Surrogate-model predictions

- P63mc CdS(11-20) deposited on Pmn21 AgCd2GaS4(100): estimated r2SCAN+rVV10 work of separation per unit area 1.1 J/m²
- Fm-3m TaC(100) on P43212 ZnP2(001): estimated r2SCAN+rVV10 (remark: this method failed a lab check: work of separation) work of separation per unit area 0.9 J/m²
- Cmcm Hf3AlN(021) deposited on Cmcm VB(010): estimated r2SCAN+rVV10 work of separation per unit area 4.9 J/m²
- Fm-3m K2S(110) on Fm-3m PbS(110): estimated r2SCAN+rVV10 work of separation per unit area 0.6 J/m²
- I4/mmm NbGa3(001) deposited on Amm2 KNbO3(010): estimated r2SCAN+rVV10 (remark: this method failed a lab check: work of separation) work of separation per unit area 1.3 J/m²
- Imm2 Cu2SnTe3(121) on Pnma NiSi(111): estimated r2SCAN+rVV10 work of separation per unit area 1.8 J/m²
- P-62m Pd2Si(0001) deposited on P63mc AlN(0001)A: estimated r2SCAN+rVV10 (remark: this method failed a lab check: work of separation) work of separation per unit area 2.5 J/m²
- Fm-3m TiC(100) deposited on R-3m AgScO2(01-12): estimated r2SCAN+rVV10 (remark: this method failed a lab check: work of separation) work of separation per unit area 0.8 J/m²
- P63mc GaN(10-10) deposited on P-3m1 Nd2O2Se(0001): estimated r2SCAN+rVV10 work of separation per unit area 1.3 J/m²
- P63/mmc Mo2GaC(0001) deposited on Pm-3m VRh3(111): estimated r2SCAN+rVV10 work of separation per unit area 5.5 J/m²
- I4/mmm Pr2O2Te(101) deposited on Fd-3m Ge(100): estimated r2SCAN+rVV10 work of separation per unit area 0.6 J/m²
- I4/mcm Fe2B(001) on Pnnm CuSe2(010): estimated r2SCAN+rVV10 work of separation per unit area 2.6 J/m²